* InPtMgLa in F-43m: ML-DFT-r2SCAN interband ε2 (1.5 eV) 26.9
* ordered Ba0.5Ca0.5Pd in P21/m: ML-DFT-r2SCAN interband ε2 (1.5 eV) 16.4